ML-r²SCAN+rVV10 gives Ba8Pt3As in R-3m an ω_p,max of 1.8 eV.
ML-r2SCAN predicts that NbTaCrRu in P4mm has an ω_p,max of 4.2 eV.
ML-r2SCAN gives Y6IrMg5 in Cmmm an ω_p,max of 3.0 eV.
ML-r2SCAN gives CoGaHf14 in Amm2 an ω_p,max of 2.2 eV.
ML-r2SCAN predicts that La3Ta3Cr2MoIr in P4/mmm has an ω_p,max of 3.8 eV.
ML-r²SCAN+rVV10 predicts that EuMn3VGeO9 in P4/nmm has an ω_p,max of 0.5 eV.
ML-r2SCAN gives Zr9Ga3Ge2 in P-3m1 an ω_p,max of 2.7 eV.
ML-r²SCAN+rVV10 gives Ce2Sb in I4/mmm an ω_p,max of 2.8 eV.
ML-r²SCAN+rVV10 predicts that Ba4La4Eu5Bi3As4P2 in P4/mmm has an ω_p,max of 0.7 eV.
ML-r2SCAN predicts that Ba2Ir3ZnSn4 in P-4m2 has an ω_p,max of 4.2 eV.
ML-r2SCAN gives La3GaPd in P-1 an ω_p,max of 2.3 eV.
ML-r2SCAN predicts that CaY2Pt3Mg3 in Amm2 has an ω_p,max of 4.3 eV.
ML-r2SCAN predicts that Ca2Ir3PdGa4 in P-4m2 has an ω_p,max of 4.2 eV.
ML-r2SCAN predicts that Ni4Pt5Te in P4/mmm has an ω_p,max of 4.9 eV.
ML-r2SCAN predicts that ordered Zr2Mn3Mo0.5W0.5 in P63/mmc has an ω_p,max of 1.9 eV.
ML-r2SCAN predicts that CrCo2Ru in Pmmn has an ω_p,max of 3.8 eV.
ML-r2SCAN predicts that La7Zr5Cu7N11O9 in P4/nmm has an ω_p,max of 2.7 eV.
ML-r2SCAN predicts that Y2Mn3Si in R-3m has an ω_p,max of 2.5 eV.
ML-r2SCAN gives La3V3Pt2 in Pmm2 an ω_p,max of 2.2 eV.
ML-r2SCAN predicts that Sr2CuGa7 in Pbam has an ω_p,max of 5.0 eV.
ML-r2SCAN gives Y2MgFe2Pd4Pt3 in P1 an ω_p,max of 3.6 eV.
ML-r2SCAN predicts that Y4Mo2CSb in P-3m1 has an ω_p,max of 3.1 eV.
ML-r2SCAN gives MnNi2Ge3 in Cmmm an ω_p,max of 4.5 eV.
ML-r2SCAN gives Y3Pt4Ge6 in P21/m an ω_p,max of 4.6 eV.